| compound | symmetry | functional | electronic permittivity |
|---|---|---|---|
| K2FeGaO4 | P-3m1 | ML-r2SCAN+U and HSE06 | 3.73 |